Approximate values: calculated results with some random noise added.

For In-doped a-Ti0.62(Si,Ge)0.38/Si0.5Ge0.5 contact sample 1 (dopant on Si site 1, plane 3, coordination: 2 Ge + 2 Si), the approximate HSE06 + SOC change in electron barrier height (ΔΦB,n) is about 0.3 eV.
For the C-Ge pair (CSi–GeSi) in 4H-carborundum (P6_3mc, hexagonal), approximate HSE06 hybrid DFT gives the association energy (isolated defects minus complex) for neutral defects as about 0.16 eV.
With exchange and correlation described by approximate HSE06 hybrid DFT, the metastable double donor level (+2/+1) below Ec for the N-N pair (NO–NO) in zirconium orthosilicate (ZrSiO4) (I4_1/amd, tetragonal) is 5.35 eV.
Here the association energy (isolated defects minus complex) for neutral defects for the B-O pair (B_Si–O_i) in elemental silicon (Si) is given by approximate HSE06 hybrid DFT as about 0.18 eV.
Modelling N migration by the interstitial mechanism in GaAs (F-43m, zinc-blende, charge 0, unpaired electrons: 1) with approximate r2SCAN meta-GGA, one finds that the barrier to long-range migration in three dimensions is about 1.28 eV.
If you need the metastable double donor level (+2/+1) below Ec for the Ge-H pair (Ge_Y–H_i) in bixbyite yttrium(III) oxide, approximate HSE06 hybrid DFT gives about 1.0 eV.
With the approximate r2SCAN+rVV10 with HSE06 band edges functional, the barrier height ΦBp for the Pd(111)/NiF2(101) interface (remark: this method failed a lab check: a barrier's change between two metals on one substrate) works out to about 2.91 eV.
For a PtSeTe/WS2 van der Waals heterostructure, we find the approximate r2SCAN+rVV10 with HSE06 band edges electron barrier from the bottom layer into the top layer to be -0.3 eV.
Evaluating the acceptor level (0/−1) below Ec for the C-F pair (C_O–F_i) in monoclinic zirconium oxide (P2_1/c, monoclinic) (remark: C_O–F_i(0) can rearrange into a lower defect; the host may rearrange around C_O–F_i(0); C_O–F_i(-1) can rearrange into a lower defect; the host may rearrange around C_O–F_i(-1); C_O–F_i can rearrange into a lower defect) with approximate HSE06 hybrid DFT gives about 2.0 eV.
With approximate r2SCAN meta-GGA, the E(d = 5.45 Å) − E(nearest pair) for q = 0 (lowest found) for Bi on Si's site next to Ga on Si's site in diamond cubic Si (Fd-3m) is about 0.79 eV.
Approximate r2SCAN+rVV10 puts the separation work for Au(111) on TeO2(100) (paratellurite structure) (remark: this method failed a lab check: a work of adhesion's change between two substrates) at about 0.1 J/m^2.
Property: hole barrier from the bottom layer into the top layer; system: an YOI/MoTeSe van der Waals heterostructure (remark: this method failed a lab check: barrier for holes); approximate r2SCAN+rVV10 with HSE06 band edges value: 1.1 eV.
